Machine-learning estimates for materials that may not exist (not simulated directly).

- crystalline MoVN$_{2}$ on amorphous HfSiO$_{4}$, with 7 O/nm² at the interface: ML-r2SCAN meta-GGA (remark: a learned potential made the glass) W$_{sep}$ (unrelaxed) 2.11 J/m2
- cubic SrF$_{2}$(110) on an orthorhombic GdScO$_{3}$(001) substrate: ML-r2SCAN+rVV10 with HSE06 band edges (remark: 4f levels left out) ΔE$_{v}$ (SrF$_{2}$ relative to GdScO$_{3}$) -3.87 eV